{"compound": "Cs₂CaAt₂Cl₂", "space_group": "#139", "method": "ML-r2SCAN+rVV10 shifted to the HSE06 gap", "n⊥c (λ = 589 nm)": 1.85}
{"compound": "Pa2PuO7", "space_group": "R-3m", "method": "ML-r2SCAN shifted to the HSE06 gap", "n⊥c (λ = 589 nm)": 2.30}
{"compound": "MgBeZn₇Te₆S₃", "space_group": "#82", "method": "ML-r2SCAN+rVV10 shifted to the HSE06 gap", "n⊥c (λ = 589 nm)": 2.76}
{"compound": "scheelite-type KIO₄", "method": "ML-r2SCAN shifted to the HSE06 gap", "n⊥c (λ = 589 nm)": 1.75}
{"compound": "Pb5Pa3O12Cl", "space_group": "P63/m", "method": "ML-r2SCAN shifted to the HSE06 gap", "n⊥c (λ = 589 nm)": 2.32}
{"compound": "Ga₃Al₃O₈", "space_group": "#160", "method": "ML-r2SCAN shifted to the HSE06 gap", "n⊥c (λ = 589 nm)": 1.92}
{"compound": "Na2GeI4", "space_group": "I4/mmm", "method": "ML-r2SCAN+rVV10 shifted to the HSE06 gap", "n⊥c (λ = 589 nm)": 3.13}
{"compound": "SrTe₂", "space_group": "#141", "method": "ML-r2SCAN+rVV10 shifted to the HSE06 gap", "n⊥c (λ = 589 nm)": 3.75}
{"compound": "RbPbLaF₆", "space_group": "#163", "method": "ML-r2SCAN+rVV10 shifted to the HSE06 gap", "n⊥c (λ = 589 nm)": 1.58}
{"compound": "BaSe", "space_group": "R3m", "method": "ML-r2SCAN+rVV10 shifted to the HSE06 gap", "n⊥c (λ = 589 nm)": 2.34}
{"compound": "Ba₂CaZn₃Cl₁₂", "space_group": "#166", "method": "ML-r2SCAN shifted to the HSE06 gap", "n⊥c (λ = 589 nm)": 1.74}
{"compound": "Mg15Ga2Ag7P7Se32", "space_group": "R3m", "method": "ML-r2SCAN shifted to the HSE06 gap", "n⊥c (λ = 589 nm)": 2.92}
{"compound": "CaAl2TiO6", "space_group": "R3", "method": "ML-r2SCAN shifted to the HSE06 gap", "n⊥c (λ = 589 nm)": 1.99}
{"compound": "La8H24F6N2Si", "space_group": "R-3", "method": "ML-r2SCAN+rVV10 shifted to the HSE06 gap", "n⊥c (λ = 589 nm)": 2.22}
{"compound": "Ra₂PI", "space_group": "#166", "method": "ML-r2SCAN+rVV10 shifted to the HSE06 gap", "n⊥c (λ = 589 nm)": 2.67}
{"compound": "Bi2MgCO6", "space_group": "R3", "method": "ML-r2SCAN shifted to the HSE06 gap+SOC", "n⊥c (λ = 589 nm)": 2.37}
{"compound": "Mn₂UMoO₆", "space_group": "#146", "method": "ML-r2SCAN+U shifted to the HSE06 gap", "n⊥c (λ = 589 nm)": 2.45}
{"compound": "TlHf(SO₄)₂", "space_group": "#147", "method": "ML-r2SCAN shifted to the HSE06 gap", "n⊥c (λ = 589 nm)": 1.69}
{"compound": "RbIBrCl", "space_group": "#160", "method": "ML-r2SCAN+rVV10 shifted to the HSE06 gap", "n⊥c (λ = 589 nm)": 1.67}
{"compound": "PbAlSbTe3", "space_group": "P3m1", "method": "ML-r2SCAN+rVV10 shifted to the HSE06 gap", "n⊥c (λ = 589 nm)": 5.65}
{"compound": "HfP2H3C8O8", "space_group": "I4/m", "method": "ML-r2SCAN+rVV10 shifted to the HSE06 gap", "n⊥c (λ = 589 nm)": 1.80}
{"compound": "LiMgTaO4", "space_group": "P4122", "method": "ML-r2SCAN shifted to the HSE06 gap", "n⊥c (λ = 589 nm)": 1.91}
{"compound": "CaAgSBr", "space_group": "R-3m", "method": "ML-r2SCAN+rVV10 shifted to the HSE06 gap", "n⊥c (λ = 589 nm)": 2.23}
{"compound": "RbHoS₂", "space_group": "#166", "method": "ML-r2SCAN+rVV10 shifted to the HSE06 gap", "n⊥c (λ = 589 nm)": 2.27}
{"compound": "HfHTeI", "space_group": "R3m", "method": "ML-r2SCAN+rVV10 shifted to the HSE06 gap", "n⊥c (λ = 589 nm)": 3.58}
{"compound": "Tl3TaSSe3", "space_group": "R3m", "method": "ML-r2SCAN+rVV10 shifted to the HSE06 gap", "n⊥c (λ = 589 nm)": 3.06}
{"compound": "Cs₂N₂", "space_group": "#189", "method": "ML-r2SCAN shifted to the HSE06 gap", "n⊥c (λ = 589 nm)": 2.04}
{"compound": "Fe3Sc7O13F", "space_group": "R3c", "method": "ML-r2SCAN+U shifted to the HSE06 gap", "n⊥c (λ = 589 nm)": 2.05}
{"compound": "LuAl(BO₃)₂", "space_group": "#148", "method": "ML-r2SCAN shifted to the HSE06 gap", "n⊥c (λ = 589 nm)": 1.78}
{"compound": "CrP₃N₃H₆In₆", "space_group": "#148", "method": "ML-r2SCAN+rVV10 shifted to the HSE06 gap", "n⊥c (λ = 589 nm)": 3.23}
{"compound": "Cs₂Mn(CO₃)₂", "space_group": "#166", "method": "ML-r2SCAN+U shifted to the HSE06 gap", "n⊥c (λ = 589 nm)": 1.74}
{"compound": "La₃TbO₆", "space_group": "#148", "method": "ML-r2SCAN shifted to the HSE06 gap", "n⊥c (λ = 589 nm)": 1.97}